Compound  Space group  Method  Transverse acoustic velocity [km s⁻¹]
Ru$_2$Nb  P$\bar{3}$m1  ML-r2SCAN  3.02
Cd2GaP4  Pnma  ML-r2SCAN  2.43
Ga$_2$Pd$_4$MgSc  P4/mmm  ML-r2SCAN  2.04
Ru$_2$Mg$_3$B  P4/mmm  ML-r2SCAN  3.36
Mn3In2GePt6C3  C2/m  ML-r2SCAN  2.09
RhMgLaGe$_2$  I$\bar{4}$m2  ML-r2SCAN  2.84
Co$_2$CaBAs  I4mm  ML-r2SCAN  3.51
Sn$_2$GaCa  P$\bar{3}$m1  ML-r2SCAN  2.02
Y3Ni5Si  R-3  ML-r2SCAN  2.48
WZnCd$_2$S$_6$  R3  ML-r2SCAN  1.83
RuPd$_4$CuSc$_6$Ba$_2$  Cmmm  ML-r2SCAN  1.92
Rh$_4$IrMoNi$_2$Nb$_4$Sc  P$\bar{1}$  ML-r2SCAN  2.84
ZrNbMo14  P-43m  ML-r2SCAN  3.32
AuRu$_4$Ga$_2$Nb$_7$Ti$_2$  Fm$\bar{3}$m  ML-r2SCAN  2.83
BaGe$_{11}$Ag  C2/m  ML-r2SCAN  2.60
C$_{10}$H$_{14}$GeN$_6$O$_4$  C2/c  ML-r2SCAN+rVV10  2.00
Au$_2$Mn$_6$CaSrBa$_2$  C2/m  ML-r2SCAN  1.72
PtMg$_{11}$Y  C2/m  ML-r2SCAN  3.05
RhCuPdSc  R3m  ML-r2SCAN  2.45
MoGa$_2$B$_2$  P4/mbm  ML-r2SCAN  3.86
Hf2Pt3Au  P4mm  ML-r2SCAN  2.03
IrTa$_8$Sb$_2$  Immm  ML-r2SCAN  2.03
YBO3  P-1  ML-r2SCAN  3.65
ordered Zn$_{0.5}$Mg$_{0.5}$Se  Pmc2$_1$  ML-r2SCAN  2.24